Estimates for ideal, clean interfaces

When the Y$_2$C (0001)/NaScO$_2$ (10$\bar{1}$4) interface is calculated with ML-predicted r²SCAN+rVV10 (remark: this method failed a lab check: work of separation), the work of separation is 0.81 J/m².
When Pnma ZrPtGe(101) on Fm-3m Au(111) is calculated with ML-predicted r²SCAN+rVV10, the work of separation is 2.53 J/m².
We ran ML-predicted r²SCAN+rVV10 on the Na$_2$PtO$_2$ (001)/CaCd$_2$Sb$_2$ (0001) interface and found that its work of separation is 0.61 J/m².
When the CaCO$_3$ (0001)/Bi$_2$O$_2$Se (103) interface is calculated with ML-predicted r²SCAN+rVV10, the work of separation is 0.63 J/m².
When the hexagonal NbN (10$\bar{1}$2)/In (101) interface is calculated with ML-predicted r²SCAN+rVV10, the work of separation is 2.58 J/m².
We ran ML-predicted r²SCAN+rVV10 on the fcc Co (111)/V (111) interface and found that its work of separation is 4.74 J/m².
When the Li$_2$CeP$_2$ (0001)/As$_2$Te$_3$ (001) interface is calculated with ML-predicted r²SCAN+rVV10, the work of separation is 0.45 J/m².
When R-3m HgIn(10-14) on P63/mmc Nb2GaC(0001) is calculated with ML-predicted r²SCAN+rVV10, the work of separation is 2.88 J/m².
When Fm-3m ZrN(100) on Cmc21 Bi2SiO5(100) is calculated with ML-predicted r²SCAN+rVV10 (remark: this method failed a lab check: work of separation), the work of separation is 2.38 J/m².
We ran ML-predicted r²SCAN+rVV10 on the Ti$_2$GaN (0001)/InN (10$\bar{1}$0) interface (remark: this method failed a lab check: work of separation) and found that its work of separation is 4.28 J/m².
When the Ta$_2$Ni (110)/hexagonal CdSe (0001)A interface is calculated with ML-predicted r²SCAN+rVV10 (remark: this method failed a lab check: work of separation), the work of separation is 2.76 J/m².
When the VB$_2$ (10$\bar{1}$2)/NdSF (001) interface is calculated with ML-predicted r²SCAN+rVV10 (remark: this method failed a lab check: work of separation), the work of separation is 1.81 J/m².
We ran ML-predicted r²SCAN+rVV10 on the Sr$_2$GeSe$_4$ (100)/MgTe$_2$O$_5$ (001) interface and found that its work of separation is 0.76 J/m².
When the ThP (100)/XeF$_2$ (101) interface is calculated with ML-predicted r²SCAN+rVV10 (remark: this method failed a lab check: work of separation), the work of separation is 4.19 J/m².
We ran ML-predicted r²SCAN+rVV10 on the TmMg (100)/Cs$_2$PbCl$_6$ (100) interface (remark: this method failed a lab check: work of separation) and found that its work of separation is 1.61 J/m².
When the Ti-terminated TiB$_2$ (0001)/Zn (0001) interface is calculated with ML-predicted r²SCAN+rVV10 (remark: this method has passed no lab check, and failed one on pairs that react), the work of separation is 3.54 J/m².